Approximate values from a learned model.

Ba2Si(MnO4)2 (space group C2/m), at 300 K by ML-r2SCAN -> isotopically pure lattice thermal conductivity 6.5 W/(m K)
trigonal Al2Gd12O3Sc6Zr4 (space group P-3m1), (10-14)-oriented surface by ML-RPBE -> adsorption energy of Cl by RPBE -2.87 eV
orthorhombic Au5NiZn6 (space group Immm), (011)-oriented surface by ML-PBEsol -> surface energy 1.16 J/m2
amorphous Te36Ga28As19Na17 by ML-r2SCAN+rVV10 (remark: a learned potential made the glass) -> formation energy -0.34 eV/atom
NiV7 (space group Fm-3m), (111) surface by ML-RPBE -> adsorption energy of H by RPBE -0.84 eV
cubic CaSe(100) on top of tetragonal CuAlS2(110) by ML-r2SCAN+rVV10 with HSE06 band edges -> valence offset (film less substrate) -0.08 eV
amorphous Tm0.6Er0.4O1.5 on InGaAs2 by ML-r2SCAN with hybrid band edges (remark: a learned potential made the glass; this method failed a lab check; 4f levels left out) -> electron barrier 2.59 eV
monoclinic CsO16RbS4Y2 (space group P2/m) by ML-r2SCAN+U -> shear modulus 20.6 GPa